Values estimated by a neural network for real and hypothetical materials (not calculations):

ML-r²SCAN run on K₄VO₄(OH) in Pnma, orthorhombic finished: average electron effective mass = 8.7 m0
ML-r²SCAN run on ZrGa6 in P4/nbm finished: predicted band-gap energy = 0.00 eV
ML-r2SCAN+U+rVV10 run on Mn₃(TeO₃)₄ in P1̄, triclinic finished: effective mass of a hole (m*_h) = 6.5 m0
ML-r²SCAN run on (SiO₂)₀.₄₇(ZnO)₀.₃₇(WO₃)₀.₁₆ glass (remark: a learned potential made the glass) finished: static dielectric constant ε_0 = 7.11
ML-r2SCAN with HSE06 band edges run on Hf₃SnO₈ in P2, monoclinic, substitutional Nb impurity at the Hf site (Nb_Hf) (remark: further charges may be stable) finished: ε(0/−1) − E_v = 4.67 eV
ML-r2SCAN on a learned potential's paths run on ordered Hf₀.₅Zr₀.₅N in P4/mmm, tetragonal, N vacancy (V_N) diffusion, path: the easiest finished: migration barrier E_m = 2.36 eV
ML-r²SCAN run on amorphous Al61As28Sc11 oxide (remark: a learned potential made the glass) finished: form. energy = -2.86 eV/atom
ML-HSE06+SOC run on In₀.₈₁₂₅Al₀.₁₈₇₅As₀.₁₈₇₅Sb₀.₈₁₂₅–Ga₀.₃₁₂₅In₀.₆₈₇₅Sb heterointerface on a (001) In₀.₆₂₅Ga₀.₃₇₅Sb substrate (remark: this method failed a lab check) finished: VBO (In₀.₈₁₂₅Al₀.₁₈₇₅As₀.₁₈₇₅Sb₀.₈₁₂₅ relative to In₀.₆₈₇₅Ga₀.₃₁₂₅Sb) = -0.15 eV
ML-r2SCAN with hybrid band edges run on a-Zr₀.₈Nd₀.₂O₁.₉/GaN interface (remark: a learned potential made the glass; this method failed a lab check; 4f levels left out) finished: CBO (Zr₀.₈Nd₀.₂O₁.₉ relative to GaN) = 1.41 eV
ML-r²SCAN run on Ag₂NiHfO₄ in P2/m, monoclinic finished: bulk modulus B = 139 GPa
ML-r2SCAN+rVV10 on a learned potential's paths run on IrPO₄ in Imma, orthorhombic, P hopping between interstitial positions, ion charge: 3, path: the easiest finished: migration barrier E_m = 1.41 eV
ML-HSE06+SOC run on Ga₀.₈₁₂₅In₀.₁₈₇₅As–Al₀.₃₁₂₅Ga₀.₆₈₇₅As₀.₂₅P₀.₇₅ heterointerface on a (110) GaP substrate (remark: this method failed a lab check) finished: VBO (In₀.₁₈₇₅Ga₀.₈₁₂₅As relative to Al₀.₃₁₂₅Ga₀.₆₈₇₅As₀.₂₅P₀.₇₅) = 0.84 eV
ML-r²SCAN run on HfGeO₄ (hafnium germanate) in Cmmm, orthorhombic, temperature: 300 K finished: isotope-pure lattice thermal conductivity (LTC) = 19.1 W m-1 K-1
ML-r2SCAN+rVV10 with HSE06 band edges run on F-43m AlP(110) on P63mc CdS(10-10) finished: VBO (AlP relative to CdS) = 0.47 eV
ML-r2SCAN+rVV10 run on Cs₄KTbSnS₆ in P2₁, monoclinic finished: effective mass of a hole (m*_h) = 4.1 m0
ML-r2SCAN, quasi-harmonic to first order run on La2Pd2Al in Immm finished: direction-averaged linear expansion coefficient α_L(300 K) computed with the r2SCAN functional = 12.5 ×10⁻⁶ K⁻¹